Estimated by a model fitted to DFT

| Compound | Space group | Case | Method | Remark | Result |
|---|---|---|---|---|---|
| beta-Si3N4 | P63/m | tin at a silicon site beside barium substituting for silicon | ML-predicted HSE06 | - | energy released by the reaction Ba_Si(0) + Sn_Si(0) → Ba_Si–Sn_Si(0) 0.5 eV |
| zinc-blende GaAs | F-43m | Lu_Ga-Be_i pair | ML-HSE06 | - | binding energy (positive if they attract) (Lu_Ga(0) + Be_i(0) → Lu_Ga–Be_i(0)) 0.28 eV |
| 3C-silicon carbide | F-43m | interstitial vanadium diffusion, +2 charge state | estimated r²SCAN | - | migration barrier 2.78 eV |
| zinc-blende BAs | - | Mg occupying one B site as a nearest neighbour of one S atom in place of a host As atom | ML-predicted HSE06 | - | complex binding energy, Mg_B(-1) + S_As(+1) → Mg_B–S_As(0) 1.39 eV |
| monoclinic HfO2 | P21/c | Cu substituting for Hf paired with a N_O substitution | ML-estimated HSE06 | shallow levels aren't counted | ε(+4/+3) − E_V 0.91 eV |
| 2H-WSe2 | P63/mmc | C on Se's site next to Cl on Se's site | ML-predicted HSE06 | shallow levels aren't counted | transition level above valence band (+1/0) 0 eV |
| Si2N2O | Cmc21 | O on the N site paired with Sr on the Si site | ML-estimated HSE06 | - | equilibrium binding energy at mid-gap 3.56 eV |
| hafnon, HfSiO4 | - | Al replacing a Si atom next to Hf replacing a Si atom | estimated HSE06 | - | binding energy at E_F = the valence band's top 0.18 eV |
| wurtzite GaN | - | P_N-Mn_i complex | estimated HSE06 | - | binding energy associated with P_N(0) + Mn_i(+3) → P_N–Mn_i(+3) 0.46 eV |
| α-quartz SiO2 | - | nearest-neighbor pair of P substituting for Si and Ag on the Si site | estimated HSE06 | - | binding energy of the neutral pair 6.36 eV |
| rhombohedral perovskite LaAlO3 | - | N on O's site next to Si on Al's site | surrogate HSE06 | - | binding energy (positive if they attract) (between neutral defects) 3.88 eV |
| diamond-cubic Ge | Fd-3m | Ti atom occupying a Ge site beside Se substituting for Ge | ML-HSE06 | - | complex binding energy with E_F at mid-gap 0.39 eV |
| HfZrO4 | Pc | Cd at a site normally held by Hf immediately neighbouring the Fe_i defect, an ordered alloy | ML-HSE06 | - | stabilization energy of the pair in Cd_Hf(-2) + Fe_i(+1) → Cd_Hf–Fe_i(-1) 0.83 eV |
| zinc-blende ZnSe | - | Sc atom at an interstitial site in charge state +1 | ML-predicted r2SCAN | - | migration barrier 1.13 eV |
| diamond cubic Si | Fd-3m | F on Si's site next to interstitial vanadium (V, which isn't a vacancy) | surrogate HSE06 | shallow levels aren't counted | (+2/+1) CTL above the VBM 0.08 eV |
| anatase TiO2 | I41/amd | lithium interstitial beside aluminum on the titanium site | ML-estimated HSE06 | - | binding energy (positive if they attract) (Al_Ti(0) + Li_i(+1) → Al_Ti–Li_i(+1)) 0.21 eV |